Machine-learning estimates, not calculations

compound & symmetry & system & method & remark & result \\
\hline
monoclinic Ga2O3 & - & N on O's site next to Sc on Ga's site & ML-predicted HSE06 & shallow levels aren't counted & transition level above valence band (0/-1) 2.42 eV \\
orthorhombic Si2N2O & - & nearest-neighbor pair of substitutional Cl on the O sublattice and Cd substituting for Si & ML-predicted HSE06 & shallow levels aren't counted & thermodynamic charge transition level (+1/0) from the valence band 0.67 eV \\
LiTaO3 & R3c & S migration by the interstitial mechanism, rhombohedral, charge +2 & ML-estimated r2SCAN & - & migration enthalpy 1.38 eV \\
zinc-blende BAs & - & Zr at a site normally held by B immediately neighbouring substitutional C on the As site & estimated HSE06 & - & binding energy when E_F lies at mid-gap 1.2 eV \\
rutile SnO2 & P42/mnm & nearest-neighbor pair of a V_Sn vacancy and cadmium in place of one tin atom & estimated HSE06 & - & binding energy (positive if they attract) (Cd_Sn(-1) + v_Sn(0) → Cd_Sn–v_Sn(-1)) 1.56 eV \\
baddeleyite (ZrO2) & - & Hf_Zr substitutional defect in the first coordination shell of Cu at a site normally held by Zr & ML-estimated HSE06 & - & binding energy (positive if they attract) (Cu_Zr(-3) + Hf_Zr(0) → Cu_Zr–Hf_Zr(-3)) 0.09 eV \\
alpha-GaN & - & Nb_Ga substitutional defect and a single Cl atom replacing N side by side & ML-estimated HSE06 & - & binding energy (positive if they attract) (Fermi level at the conduction band's bottom) 0.63 eV \\
c-BN & - & extra C atom between lattice sites and substitutional Br on the N site on neighbouring sites & ML-predicted HSE06 & - & binding energy of the complex formed via Br_N(0) + C_i(-2) → Br_N–C_i(-2) 2.62 eV \\
silicon & - & mobile interstitial Cd carrying total charge 0 & surrogate r2SCAN & - & long-range migration barrier 0.86 eV \\
zinc-blende InP & - & complex of N at an interstitial site and Sr occupying one In site at nearest-neighbour separation & ML-HSE06 & - & neutral-state association energy 1.34 eV \\
zinc-blende ZnS & - & Na on Zn's site next to Na on Zn's site & surrogate HSE06 & - & binding energy at E_F = mid-gap -0.48 eV \\
zinc-blende AlAs & F-43m & Mg_Al-Ti_Al complex & estimated HSE06 & - & binding energy when E_F lies at the valence band's top 0.41 eV \\